Estimates, from a fitted model

For each compound: ML-estimated lattice constant a [nm]; ML-estimated formation enthalpy [eV per atom]; ML-estimated highest optical phonon frequency [wavenumbers]
NiH2 (I4/mcm) 0.3785 0.01 1200
ZnFeB8P4 (Fd-3m) 0.755 -0.32 904
Sb2Te0.8Se2.2 (R-3m) 0.4065 -0.22 191
DyIn6Ge4 (P-6m2) 0.750 -0.21 198
Pd0.65Pt0.35 (Fm-3m) 0.3947 -0.02 217
YbSi1.78C0.22 (P6/mmm) 0.4845 -0.53 556
Ni0.981Fe0.016Co0.004S0.9O0.1 (R3m) 0.866 -0.53 433
KPd5 (P6/mmm) 0.5416 -0.04 255